Task: estimate the ML-r2SCAN with HSE06's shift result for melt-quenched amorphous gallium-silicon-selenium (43 at.% Ga, 37 at.% Si and 20 at.% Se) (remark: a learned potential made the glass; this method failed a lab check).
Answer: estimated E_Tauc 1.1 eV

Q: What does ML-DFT-r2SCAN give for melt-quenched amorphous Nb14.6Ge12.7Y4.4O68.4 (remark: a learned potential made the glass)?
A: The DC dielectric constant is 14.

Task: estimate the ML-r2SCAN+U+rVV10 result for TaNbO5 in P4/n, No. 85.
Answer: enthalpy of formation -3.0 eV/atom

Task: estimate the ML-DFT-r2SCAN result for a crystalline TaZrC2/a-ZrO2 gate stack, with 4.5 O/nm² at the interface (remark: a learned potential made the glass; this method failed a lab check).
Answer: WF_eff 3.5 eV

Task: estimate the ML-r2SCAN+rVV10 with HSE06 band edges result for Cu(001) on NaF(001) (rock salt structure).
Answer: n-type Schottky barrier height 4.0 eV

Task: estimate the ML-r2SCAN+rVV10 result for ZrTi3C4 in I222.
Answer: modulus of elasticity in shear 181 GPa

Task: estimate the ML-DFT-r2SCAN result for the KCe2N3 (10-12) surface in P6_3/mmc, No. 194.
Answer: E_vac − E_VBM 2.8 eV

Q: What does ML-DFT-r2SCAN give for amorphous Ni80Ta11P9 (remark: a learned potential made the glass; the modulus is about 15% above a fully relaxed glass's)?
A: The tensile modulus is 131 GPa.

Task: estimate the ML-RPBE result for the (301) surface of Au5Se4 in I4/m.
Answer: energy of hydrogen adsorption with the revised Perdew–Burke–Ernzerhof (RPBE) functional 0.1 eV

Task: estimate the ML-r2SCAN+rVV10 result for melt-quenched amorphous Si36.1Zr2.9Ca1.2Ba1.2O14.6N43.9 (remark: a learned potential made the glass).
Answer: mass density (ρ) 3.2 g/cm^3

Task: estimate the ML-r2SCAN+rVV10 result for melt-quenched amorphous Al19.3Ta9.8Pb8.7O62.2 (remark: a learned potential made the glass).
Answer: mass density (ρ) 6.1 g/cm^3

Task: estimate the ML-r2SCAN+rVV10 result for ZrTi3Te8 in R-3m, No. 166.
Answer: Drude plasma frequency 2.1 eV

Task: estimate the ML-DFT-r2SCAN result for the Ca3La2Mg5Zn5Ga5 (11-21) surface in P-3m1, No. 164.
Answer: work function 3.5 eV

Task: estimate the ML-r2SCAN+rVV10 result for the Ca4SbP3 (001) surface in P2_1, No. 4.
Answer: surface formation energy 0.8 J/m2

Q: What does an ML model of a learned potential give for amorphous Ga57Sc32Ti9Al2 oxide?
A: The mass density (ρ) is 4.2 g/cm^3.

Task: estimate the ML-r2SCAN+rVV10 result for a film of ScPtSb(110) on In(101) (remark: this method failed a lab check).
Answer: ideal work of separation (W_sep) 1.5 J/m2

Q: What does ML-DFT-r2SCAN give for the Fe25Ir2Ru20Rh3 (11-20) surface in P3m1, No. 156?
A: The work function is 4.7 eV.

Q: What does ML-DFT-r2SCAN give for Ti3AuAl2C in Fd-3m, No. 227?
A: The enthalpy of formation is -0.8 eV/atom.

Task: estimate the ML-DFT-r2SCAN result for melt-quenched amorphous Si12.7Y12.7Al12O62.5 (remark: a learned potential made the glass).
Answer: formation energy -3.3 eV/atom

Task: estimate the ML-r2SCAN+D3 result for amorphous Ge30As21S49 (remark: a learned potential made the glass).
Answer: estimated bandgap energy with band tails omitted 1.8 eV

Task: estimate the ML-r2SCAN+rVV10 result for PO2 in P2_1/m, No. 11.
Answer: enthalpy of formation -2.0 eV/atom

Task: estimate the ML-DFT-r2SCAN result for TiNiPtAl in F-43m.
Answer: Drude plasma frequency 3.9 eV

Task: estimate the ML model of a dielectric-dependent hybrid+SOC result for β-Ga2O3/β-Al0.25In0.5Ga1.25O3 on β-Ga2O3(001) (remark: this method failed a lab check).
Answer: valence-band edge of β-Ga2O3 above that of β-Al0.25In0.5Ga1.25O3 -0.2 eV

Q: What does ML-r2SCAN with HSE06 band edges give for Li on Mg's site in MgAl2O4 in Fd-3m (remark: further charges may be stable)?
A: The trap level E_t − E_v (0/−) is 1.8 eV.

Task: estimate the ML-DFT-r2SCAN result for the La impurity in HCP Co at T = 850 K.
Answer: segregation free energy at grain boundaries (ΔF_seg) -1.8 eV

Q: What does ML-DFT-r2SCAN give for Nb4ZnAlC2 in P-6m2, No. 187?
A: The modulus of elasticity in shear is 107 GPa.

Q: What does ML-r2SCAN+rVV10 with HSE06 band edges give for SrO-terminated SrTiO3(001) with a Nb(110) overlayer?
A: The n-type Schottky barrier height is 0.0 eV.

Task: estimate the ML-r2SCAN+rVV10 result for a-BiSiPOx (Bi:Si:P = 45:33:22) (remark: a learned potential made the glass).
Answer: tensile modulus 53 GPa

Q: What does ML-r2SCAN with HSE06's shift give for amorphous Ti57Zr43 oxide (remark: a learned potential made the glass; this method failed a lab check)?
A: The estimated E_Tauc is 4.2 eV.

Task: estimate the ML-r2SCAN+rVV10 result for bilayer TeTaS4 (remark: this method failed a lab check).
Answer: work of adhesion (W_ad) 0.31 J/m2

Task: estimate the ML-r2SCAN+rVV10 result for TeSe2O8 in C2/m, No. 12.
Answer: bulk elastic modulus 31 GPa

Task: estimate the ML-r2SCAN+rVV10 result for Au(001) on RuB2(110) (ruthenium diboride structure) (remark: this method failed a lab check).
Answer: separation work 2.8 J/m2